At the ML-r²SCAN level, Co2Ni3Pt9 in P2/m shows a best-axis ρλ of 8.5 ×10⁻¹⁶ Ω m².

At the ML-r²SCAN level, NiInSi in F-43m shows a spectral reflectance R(λ) at 633 nm of 37.9 %.

According to ML-r²SCAN, C4H6CdN8S2 in P21/c has a frequency of the highest longitudinal optical (LO) mode at the Γ point of 3325 1/cm.

At the ML-r²SCAN+rVV10 level, Ho20Bi7SbPd4 in P-43m shows a density of states at the Fermi level of 0.68 per eV per atom.

According to ML-r²SCAN, CoPtZnGe in F-43m has a transverse sound velocity of 1.78 km s⁻¹.

According to ML-r²SCAN, NiGaAu2 in P4/mmm has a predicted band gap including spin-orbit coupling of 0.00 eV.

According to ML-r²SCAN, Zn3ScAlO6 in R3m has a F_vib including zero-point energy at 200 K of 59.6 meV per atom.

According to ML-r²SCAN, NbVO4F2 in P21/c has a hole DOS effective mass of 7.5 mₑ.